At the ML-r2SCAN meta-GGA level, a (113)-oriented Hf3Pt4 surface (space group #63) shows a surface energy γ of 1.9 J m-2.
At the ML-r2SCAN meta-GGA level, the (201) surface of MnCu2 (space group C2/m) shows a surface energy γ of 1.7 J m-2.
At the ML-r2SCAN meta-GGA level, a (10-10)-oriented Sc3Te2Se surface (space group #164) shows a surface energy γ of 0.6 J m-2.
According to ML-r2SCAN meta-GGA, the (001) surface of Ca2V3Co3Si5N4 (space group P4/mmm) has a surface energy γ of 1.2 J m-2.
According to ML-r2SCAN meta-GGA, a (111)-oriented Tb2HgSe4 surface (space group #227) has a surface energy γ of 0.5 J m-2.
At the ML-r2SCAN+rVV10 level, a (100)-oriented Cs3TeF surface (space group #221) shows a surface energy γ of 0.3 J m-2.
At the ML-r2SCAN meta-GGA level, the (001) surface of Ag2MnF4 (space group Pnma) shows a surface energy γ of 0.4 J m-2.
According to ML-r2SCAN meta-GGA, the (100) surface of CdZnTe2 (space group I-42d) has a surface energy γ of 0.4 J m-2.
At the ML-r2SCAN meta-GGA level, a (10-13)-oriented LaMg3Sb2 surface (space group #191) shows a surface energy γ of 0.5 J m-2.
At the ML-r2SCAN meta-GGA level, a (01-18)-oriented Ir6Si7 surface (space group #166) shows a surface energy γ of 1.7 J m-2.
According to ML-r2SCAN+rVV10, a (001)-oriented CsCdSb surface (space group #129) has a surface energy γ of 0.2 J m-2.
According to ML-r2SCAN+rVV10, a (11-1)-oriented CoN2Se2 surface (space group #12) has a surface energy γ of 0.3 J m-2.